Estimated by a model fitted to DFT

| Formula | Functional | Remark | Interfacial work of separation [J m-2] |
|---|---|---|---|
| Pm-3m HfRu(110) on R-3c InF3(01-12) | ML-estimated r2SCAN+rVV10 | this method failed a lab check: work of separation | 2.11 |
| Fm-3m Co2MnSi(110) on P63/mmc PtSn(10-10) | ML-estimated r2SCAN+rVV10 | - | 2.58 |
| P2/c MgWO4(110) on Pmmn CrSBr(001) | ML-estimated r2SCAN+rVV10 | - | 0.27 |
| Ta$_5$B$_6$(111) (Cmmm)/Pt(100) (Fm$\bar{3}$m) stack | ML-estimated r2SCAN+rVV10 | - | 5.05 |